Task: estimate the ML-HSE result for F substituting for Se in Ag2 Cd1 Ge1 Se3 Te1 in Cm (remark: further charges may be stable).
Answer: (1+/0) level relative to the valence band maximum 0.72 eV

Q: What does ML-r2SCAN+rVV10 with HSE06 band edges give for hexagonal YCuO₂(10-10)/hexagonal MgTe(10-10)?
A: The hole barrier from the film into the substrate is -0.77 eV.

Q: What does ML-r²SCAN give for Ta2Te2O11 in C2/c?
A: The bulk modulus K is 126 GPa.

Q: What does ML-r2SCAN+rVV10 give for Cd4 Ni3 Pd1 Zn4 in Pm?
A: The bulk modulus K is 119 GPa.

Task: estimate the ML-r2SCAN+rVV10 with HSE06 band edges result for cubic In₂O₃(100)/orthorhombic PtF₄(010).
Answer: hole barrier from the film into the substrate 0.45 eV

Q: What does ML-r²SCAN give for Ba4 Ga8 Hf3 O24 Si1 in R-3?
A: The E_form is -2.80 eV per atom.

Q: What does ML-DD-RSH-CAM give for Li substituting for Mg in Hf1 Mg6 O8 in Fm-3m (remark: further charges may be stable)?
A: The (0/1-) level relative to the valence band maximum is 2.07 eV.

Q: What does ML-r²SCAN give for amorphous N49Ni39Ir12 (remark: a learned potential made the glass)?
A: The ΔE_form is 0.24 eV per atom.